These calculated values have been blurred a little, so none is exact.

When the cubic InSb(110)/cubic YNiBi(110) heterointerface is treated with approximate r2SCAN+rVV10 with HSE06 band edges, the valence band offset ΔEv (positive if lower in the substrate) is about -0.6 eV.
Within the approximate r2SCAN+rVV10 with HSE06 band edges approximation, the valence band offset ΔEv (positive if lower in the substrate) for R-3 CaSnO3(10-14) on F-43m SiGe(110) takes the value -3.5 eV.
With exchange and correlation described by approximate r2SCAN+rVV10 with HSE06 band edges, the valence band offset ΔEv (positive if lower in the substrate) for the cubic PbTe(100)/hexagonal BaAgP(10-10) heterointerface is -1.6 eV.
Approximate r2SCAN+rVV10 with HSE06 band edges | the hexagonal CdS(11-20)/cubic Li2AgSb(110) heterointerface | valence band offset ΔEv (positive if lower in the substrate) | about -1.86 eV
Our approximate r2SCAN+rVV10 with HSE06 band edges estimate of the valence band offset ΔEv (positive if lower in the substrate) for the orthorhombic Si2N2O(110)/hexagonal AlN(11-20) heterointerface is about -0.7 eV.
